Estimates, from a fitted model

For each compound: ML-estimated coefficient of linear thermal expansion [10⁻⁶/K]; ML-estimated Debye temperature Θ_D [K]
AuFe4 | 11.5 309
ZnS0.68Te0.32 | 7.7 290
Zr0.2Ti0.8N0.935 (Fm-3m) | 9.0 771
BaPd3F14 | 21.3 218
Re3Sb7 | 9.0 288
Ba4Y3Si2B3O17 | 9.1 444
Zn0.6Mg0.4O | 5.1 491
GdLuO3 (R-3c) | 8.3 390
Sb3Ni | 11.8 239
NiV2 | 10.0 437
Ba2Sm2Co4O11 | 11.6 400
YbGe2Br2 (I4/mmm) | 20.8 181
RbEu(MoO4)2 | 12.1 285
HfTlTiC (P63/mmc) | 8.7 357
K6Zn3B4O12 | 19.7 338
MgC2O5 | 14.7 544
Fe2Ir | 8.4 349
MgSeO4 | 12.5 482
TiAsF7 | 25.9 235
Mo1.18Pt1.82 | 7.5 366
NaZr2GdO6 (Pm-3m) | 7.7 522
Sr2CoSbO6 | 10.1 431
Nd3Zr2In4 | 12.1 230
Ti3Si0.1Ge0.9C2 | 8.6 728